- InGe$_{2}$Se$_{3}$ in #164, (0001) facet: ML-r2SCAN r2SCAN-calculated hydrogen adsorption energy ΔE_H 0.64 eV